# Learned estimates of DFT results for materials that may not exist

compound  symmetry  theory  direct absorption onset at α = 10 μm⁻¹ [eV]
RbCrV2O7  P2/c  ML-r²SCAN+U shifted to the HSE06 gap  3.7
KMgAlSb2  C2/m  ML-r²SCAN+rVV10 shifted to the HSE06 gap  2.4